Approximate values: calculated results with some random noise added.

The approximate r2SCAN+rVV10 with HSE06 band edges value of the band offset VBM(bottom layer) − VBM(top layer) for a bilayer with HfSeS on top of InSe (remark: this method failed a lab check: barrier for holes) is -0.62 eV.
We report the approximate r2SCAN+rVV10 with HSE06 band edges band offset VBM(bottom layer) − VBM(top layer) for a bilayer with BiOCl on top of WSe₂ (remark: this method failed a lab check: barrier for holes) as 2.63 eV.
For a bilayer with LaOCl on top of Sb₂Te₃ (remark: this method failed a lab check: barrier for holes), approximate r2SCAN+rVV10 with HSE06 band edges gives the band offset VBM(bottom layer) − VBM(top layer) as about 3.0 eV.
In this work, the band offset VBM(bottom layer) − VBM(top layer) for a bilayer with arsenene on top of WSTe (remark: this method failed a lab check: barrier for holes) at the approximate r2SCAN+rVV10 with HSE06 band edges level is about 0.9 eV.
For the band offset VBM(bottom layer) − VBM(top layer) for a bilayer with Mo₀.₅W₀.₅S₂ on top of HfSe₂ (remark: this method failed a lab check: barrier for holes), the approximate r2SCAN+rVV10 with HSE06 band edges value is 0.05 eV.
Based on approximate r2SCAN+rVV10 with HSE06 band edges, the band offset VBM(bottom layer) − VBM(top layer) for Mo0.5W0.5Te2 on PtSeS (remark: this method failed a lab check: barrier for holes) is estimated at -1.72 eV.
Evaluating the band offset VBM(bottom layer) − VBM(top layer) for a bilayer with Mg(OH)₂ on top of InSe (remark: this method failed a lab check: barrier for holes) with approximate r2SCAN+rVV10 with HSE06 band edges gives -0.7 eV.
Based on approximate r2SCAN+rVV10 with HSE06 band edges, the band offset VBM(bottom layer) − VBM(top layer) for GeH on PtSTe (remark: this method failed a lab check: barrier for holes) is estimated at about -0.3 eV.
At the approximate r2SCAN+rVV10 with HSE06 band edges level, the band offset VBM(bottom layer) − VBM(top layer) for a bilayer with BN on top of MoTeS (remark: this method failed a lab check: barrier for holes) is 0.7 eV.
The approximate r2SCAN+rVV10 with HSE06 band edges value of the band offset VBM(bottom layer) − VBM(top layer) for a bilayer with BN on top of Bi₂Te₂S (remark: this method failed a lab check: barrier for holes) is about 0.55 eV.
Q: What is the approximate r2SCAN+rVV10 with HSE06 band edges band offset VBM(bottom layer) − VBM(top layer) for a bilayer with SnO on top of phosphorene (remark: this method failed a lab check: barrier for holes)? A: about 1.2 eV.
Next is SnS on ZrNBr (remark: this method failed a lab check: barrier for holes), where approximate r2SCAN+rVV10 with HSE06 band edges puts the band offset VBM(bottom layer) − VBM(top layer) at -1.8 eV.
For a bilayer with MoSi₂N₄ on top of HfSe₃ (remark: this method failed a lab check: barrier for holes), the band offset VBM(bottom layer) − VBM(top layer) at the approximate r2SCAN+rVV10 with HSE06 band edges level of theory is 0.2 eV.
Our approximate r2SCAN+rVV10 with HSE06 band edges estimate of the band offset VBM(bottom layer) − VBM(top layer) for a bilayer with PtSTe on top of PtSe₂ (remark: this method failed a lab check: barrier for holes) is about -0.9 eV.
Entry for a bilayer with CaFI on top of arsenene (remark: this method failed a lab check: barrier for holes): approximate r2SCAN+rVV10 with HSE06 band edges band offset VBM(bottom layer) − VBM(top layer) = about 1.50 eV.
The approximate r2SCAN+rVV10 with HSE06 band edges value of the band offset VBM(bottom layer) − VBM(top layer) for a bilayer with ScOBr on top of WS₂ (remark: this method failed a lab check: barrier for holes) is about 2.5 eV.
